# Surrogate-model predictions for possibly hypothetical materials (not simulated directly)

ML-r2SCAN predicts that orthorhombic MgPtO3 [Cmcm] has an ε(0) of 15.3.
ML-r2SCAN gives tetragonal Mg4At3I3O [P4_2/nmc] an ε(0) of 10.0.
ML-r2SCAN gives monoclinic Sc2S3 [Cc] an ε(0) of 21.7.
ML-r2SCAN+U and HSE06 predicts that CoIn(BO3)2 [P-1] has an ε(0) of 10.0.
ML-r2SCAN predicts that Re2P5 [P-1] has an ε(0) of 23.4.
ML-r2SCAN+U and HSE06 predicts that monoclinic La7HoSe4Cl2F14 [C2/m] has an ε(0) of 16.0.
ML-r2SCAN gives monoclinic KBe2B3O7 [C2/c] an ε(0) of 5.15.
ML-r2SCAN+U, with HSE06's ε∞ predicts that triclinic Cr2Cd3GeO11 [P-1] has an ε(0) of 10.6.
ML-PBE0 gives triclinic Ca2La2MgTi3O12 [P-1] an ε(0) of 93.
ML-r2SCAN gives tetragonal LiZnGa3As4 [P-42m] an ε(0) of 15.3.
ML-r2SCAN predicts that ZnAu2F8 [P21/c] has an ε(0) of 4.92.
ML-r2SCANh gives tetragonal BiVO4 [I4_1/amd] an ε(0) of 51.8.
ML-r2SCAN predicts that monoclinic BaSc2Ti2O8 [Cc] has an ε(0) of 31.4.
ML-r2SCAN and r2SCAN+rVV10 predicts that RbNaS2 [P-62m] has an ε(0) of 5.69.
ML-r2SCAN predicts that CsHf2O3N [Imm2] has an ε(0) of 15.5.
ML-r2SCAN predicts that Ca5Ta2SbO12F [P1] has an ε(0) of 20.7.
ML-r2SCAN+U gives orthorhombic Mo2O4(Ta2O7) [Pnma] an ε(0) of 31.1.
ML-r2SCAN and r2SCAN+rVV10 predicts that orthorhombic Cs4Ca4Nd3SmTe3S9 [Cmcm] has an ε(0) of 12.0.
ML-r2SCAN0 predicts that orthorhombic Ag3ClF2 [Pmmn] has an ε(0) of 9.3.
ML-r2SCAN and r2SCAN+rVV10 gives Ca2MgBe12Te15 [P1] an ε(0) of 9.3.
ML-r2SCAN predicts that orthorhombic Rb2Mo2O7 [Pnma] has an ε(0) of 7.7.
ML-HSE06 predicts that triclinic C5H10N7NaO2 [P-1] has an ε(0) of 4.18.
ML-r2SCAN predicts that rhombohedral Y3InSe6 [R3] has an ε(0) of 18.4.
ML-r2SCAN gives trigonal YGaN2 [P3_121] an ε(0) of 20.4.
ML-r2SCAN predicts that cubic Be3AsN [Pm-3m] has an ε(0) of 32.0.
ML-r2SCAN+rVV10 and HSE06 gives GdOI [P4/nmm] an ε(0) of 11.9.
ML-r2SCANh gives orthorhombic SrCa2MgZn2S6 [C222_1] an ε(0) of 12.3.
ML-r2SCAN predicts that La12Bi3TaO28 [C2/m] has an ε(0) of 20.6.
ML-r2SCAN+U and HSE06 gives triclinic K2Rh(SeO4)2·2H2O [P-1] an ε(0) of 6.08.
ML-r2SCAN predicts that orthorhombic Cu2HgSiTe2S2 [Cmm2] has an ε(0) of 15.6.
ML-r2SCANh predicts that hexagonal Li2Cu2US4 [P-62c] has an ε(0) of 14.1.
ML-r2SCAN gives triclinic SrHfWSe6 [P-1] an ε(0) of 20.5.